Estimates for ideal, clean interfaces

| formula | method | remark | W_sep [J/m²] |
|---|---|---|---|
| P-3m1 Ni2In3 (0001)/I41/a CaWO4 (112) junction | surrogate r²SCAN+rVV10 | this method failed a lab check: work of separation | 0.61 |
| I4/mcm Hf2Ge (101)/P63/mmc PtSb (10-10) junction | surrogate r²SCAN+rVV10 | - | 2.35 |
| Pm-3n V3Sb(111) on R-3m SrUO4(01-12) | surrogate r²SCAN+rVV10 | this method failed a lab check: work of separation | 3.18 |
| P63/mmc Mg (10-10)/I4/mmm Ca4P2O (001) junction | surrogate r²SCAN+rVV10 | this method failed a lab check: work of separation | 0.76 |